a-Zr<sub>0.9</sub>La<sub>0.1</sub>O<sub>1.95</sub> on top of monolayer WSe<sub>2</sub> by ML-r2SCAN with hybrid band edges (remark: a learned potential made the glass; this method failed a lab check) -> CBO (insulator minus the semiconductor) 1.37 eV
a-Al<sub>0.8</sub>Ca<sub>0.2</sub>O<sub>1.02</sub>Hf<sub>0.25</sub> on top of monolayer WSe<sub>2</sub> by ML-r2SCAN with hybrid band edges (remark: a learned potential made the glass; this method failed a lab check) -> CBO (insulator minus the semiconductor) 2.03 eV
a-Ga<sub>0.8</sub>La<sub>0.2</sub>O<sub>1.5</sub> on top of 4H-SiC by ML-r2SCAN with hybrid band edges (remark: a learned potential made the glass; this method failed a lab check) -> CBO (insulator minus the semiconductor) -0.52 eV
a-Si<sub>0.7</sub>Sr<sub>0.3</sub>O<sub>1.7</sub> on top of monolayer MoS<sub>2</sub> by ML-r2SCAN with hybrid band edges (remark: a learned potential made the glass; this method failed a lab check) -> CBO (insulator minus the semiconductor) 3.12 eV
a-Lu<sub>0.8</sub>Hf<sub>0.2</sub>O<sub>1.6</sub> on top of 4H-SiC by ML-r2SCAN with hybrid band edges (remark: a learned potential made the glass; this method failed a lab check) -> CBO (insulator minus the semiconductor) 0.19 eV
amorphous Dy0.8Hf0.2O1.6 on GaN by ML-r2SCAN with hybrid band edges (remark: a learned potential made the glass; this method failed a lab check; 4f levels left out) -> CBO (insulator minus the semiconductor) 1.44 eV
amorphous B0.8Ta0.2O1.7 on GaN by ML-r2SCAN with hybrid band edges (remark: a learned potential made the glass; this method failed a lab check) -> CBO (insulator minus the semiconductor) 2.57 eV
a-Sc<sub>0.6</sub>Al<sub>0.4</sub>O<sub>0.91</sub>N<sub>0.39</sub> on top of monolayer WSe<sub>2</sub> by ML-r2SCAN with hybrid band edges (remark: a learned potential made the glass; this method failed a lab check) -> CBO (insulator minus the semiconductor) 1.71 eV
a-Sc<sub>0.7</sub>Al<sub>0.3</sub>O<sub>1.5</sub> on top of 4H-SiC by ML-r2SCAN with hybrid band edges (remark: a learned potential made the glass; this method failed a lab check) -> CBO (insulator minus the semiconductor) 0.89 eV
amorphous Al0.5Mg0.5O0.76N0.33 on monolayer WSe2 by ML-r2SCAN with hybrid band edges (remark: a learned potential made the glass; this method failed a lab check) -> CBO (insulator minus the semiconductor) 1.78 eV
a-Ta<sub>0.7</sub>Ga<sub>0.3</sub>O<sub>2.2</sub> on top of 4H-SiC by ML-r2SCAN with hybrid band edges (remark: a learned potential made the glass; this method failed a lab check) -> CBO (insulator minus the semiconductor) 0.47 eV
a-Ge<sub>0.7</sub>Hf<sub>0.3</sub>O<sub>2</sub> on top of Si by ML-r2SCAN with hybrid band edges (remark: a learned potential made the glass; this method failed a lab check) -> CBO (insulator minus the semiconductor) 0.85 eV
amorphous Sc0.6Zr0.4O1.24N0.31 on Si by ML-r2SCAN with hybrid band edges (remark: a learned potential made the glass; this method failed a lab check) -> CBO (insulator minus the semiconductor) 1.08 eV
a-La<sub>0.8</sub>Al<sub>0.2</sub>O<sub>1.5</sub> on top of InP by ML-r2SCAN with hybrid band edges (remark: a learned potential made the glass; this method failed a lab check) -> CBO (insulator minus the semiconductor) 2.69 eV
a-Ho<sub>0.6</sub>Al<sub>0.4</sub>O<sub>1.5</sub> on top of 4H-SiC by ML-r2SCAN with hybrid band edges (remark: a learned potential made the glass; this method failed a lab check; 4f levels left out) -> CBO (insulator minus the semiconductor) 0.52 eV
amorphous Pr0.5Si0.5O1.07N0.46 on InP by ML-r2SCAN with hybrid band edges (remark: a learned potential made the glass; this method failed a lab check; 4f levels left out) -> CBO (insulator minus the semiconductor) 2.64 eV